Surrogate-model predictions

alpha-alumina in R-3c, Zr(Al)–Si(O) complex | ML-predicted DFT-HSE06 (remark: shallow levels aren't counted) | ε(+5/+7) − Ev: 1.07 eV
monoclinic HfO2 in P21/c, Ag on Hf's site next to Ca on Hf's site | estimated DFT-HSE06 (remark: shallow levels aren't counted) | ε(-3/-2) − Ev: 1.64 eV
rock-salt magnesium oxide, Na(Mg)–Hf(Mg) complex | estimated DFT-HSE06 (remark: shallow levels aren't counted) | ε(0/+1) − Ev: 5.67 eV
zinc-blende ZnS in F-43m, Si(S)–As(Zn) complex | surrogate DFT-HSE06 (remark: shallow levels aren't counted) | ε(-2/-1) − Ev: 3.32 eV
zinc-blende cadmium telluride, Fe(i)–Cd(i) complex | surrogate DFT-HSE06 (remark: shallow levels aren't counted) | ε(0/+2) − Ev: 1.38 eV
alpha-quartz SiO2 in P3221, Al on Si's site next to Ca on Si's site | ML-DFT-HSE06 (remark: shallow levels aren't counted) | ε(-3/-2) − Ev: 4.78 eV
carbon in Fd-3m, Be(i)–Be(C) complex | ML-predicted DFT-HSE06 (remark: shallow levels aren't counted) | acceptor ionization energy (-1/0): 2.25 eV
wurtzite zinc oxide, Fe(i)–Zn(O) complex | ML-DFT-HSE06 (remark: shallow levels aren't counted) | ε(+3/+4) − Ev: 0.81 eV
beta-gallium oxide, Na(i)–Be(Ga) complex | ML-DFT-HSE06 (remark: shallow levels aren't counted) | ε(0/+1) − Ev: 0.61 eV
monoclinic ZrO2 in P21/c, C on Zr's site next to Ti on Zr's site | surrogate DFT-HSE06 (remark: shallow levels aren't counted) | ε(+1/+2) − Ev: 0.52 eV
ZB gallium arsenide, C(i)–K(Ga) complex | ML-predicted DFT-HSE06 (remark: shallow levels aren't counted) | ε(-2/-1) − Ev: 0.92 eV
rhombohedral perovskite lanthanum aluminate, Cl(O)–B(La) complex | surrogate DFT-HSE06 (remark: shallow levels aren't counted) | ε(+3/+4) − Ev: 0 eV
ordered Hf0.5Zr0.5O2 in Pc, Y(Hf)–B(Zr) complex, ordered arrangement of the alloy atoms | ML-estimated DFT-HSE06 (remark: shallow levels aren't counted) | ε(-2/0) − Ev: 1.44 eV
4H-SiC in P63mc, Cd on Si's site next to P on C's site | ML-predicted DFT-HSE06 (remark: shallow levels aren't counted) | acceptor ionization energy (-1/0): 0.88 eV
2H-MoS2 in P63/mmc, Ca on Mo's site next to Y on Mo's site | ML-estimated DFT-HSE06 (remark: shallow levels aren't counted) | ε(-2/-1) − Ev: 0.74 eV
c-silicon, Li(i)–Te(Si) complex | ML-DFT-HSE06 (remark: shallow levels aren't counted) | ε(+1/+2) − Ev: 0.34 eV
h-boron nitride, V(N)–Se(N) complex | surrogate DFT-HSE06 (remark: shallow levels aren't counted) | ε(0/+1) − Ev: 2.72 eV
quartz-type germanium dioxide, V(O)–K(Ge) complex | surrogate DFT-HSE06 (remark: shallow levels aren't counted) | acceptor ionization energy (-1/0): 2.84 eV
β-silicon nitride, O(i)–V(N) complex | ML-predicted DFT-HSE06 (remark: shallow levels aren't counted) | ε(+1/+2) − Ev: 0.18 eV
HfSiO4 in I41/amd, In on Hf's site next to Zn on Hf's site | surrogate DFT-HSE06 (remark: shallow levels aren't counted) | ε(-3/-2) − Ev: 1.69 eV
cubic boron arsenide in F-43m, K(B)–In(B) complex | surrogate DFT-HSE06 (remark: shallow levels aren't counted) | acceptor ionization energy (-1/0): 1.08 eV
zinc-blende aluminum arsenide, Na(Al)–Na(Al) complex | ML-estimated DFT-HSE06 (remark: shallow levels aren't counted) | acceptor ionization energy (-1/0): 0.65 eV
2H-tungsten diselenide, Ga(W)–F(Se) complex | ML-estimated DFT-HSE06 (remark: shallow levels aren't counted) | ε(-2/-1) − Ev: 0.82 eV
rutile SnO2 in P42/mnm, Ca on Sn's site next to interstitial Cu | ML-predicted DFT-HSE06 (remark: shallow levels aren't counted) | ε(0/+1) − Ev: 1.09 eV